crystal  space group  method  cohesive energy [eV/atom]
CH3O3  P21/c  ML-r²SCAN+rVV10  4.3
YPd₂Ga  P6₃/mmc  ML-r2SCAN meta-GGA  4.7
Mg₆Co₅Au  Cmmm  ML-r2SCAN meta-GGA  3.0
Ti₁₁VIn₂Bi₂  P4/nmm  ML-r2SCAN meta-GGA  4.2
Na₃Sc₁₂V₁₆Ru₄₅W₂  P4/mmm  ML-r2SCAN meta-GGA  5.8
Cs₂TaF₇  C2/c  ML-r2SCAN meta-GGA  5.0
LaCo4Ga6  P-6m2  ML-r2SCAN meta-GGA  3.8
ThHf7O16  Fm-3m  ML-r2SCAN meta-GGA  7.8
Ca₆H₆Br₂ClO₆F₃  P3m1  ML-r2SCAN meta-GGA  4.6
Sr₈NiMn₂  C2/m  ML-r²SCAN+rVV10  2.4
SiP₂  Pa3̄  ML-r2SCAN meta-GGA  3.9
EuCo₇Ga₈Al₈O₃₂  C2  ML-r2SCAN meta-GGA  5.5
Ta₂Mn₃GaSi₆C₂  P4/mmm  ML-r2SCAN meta-GGA  5.4
Li3Ca9Sc6U3Sb19  C2/m  ML-r2SCAN meta-GGA  3.9
In₆GeAs₄Se₅  Imm2  ML-r2SCAN meta-GGA  3.1
BPSSe₃  R3m  ML-r²SCAN+rVV10  3.6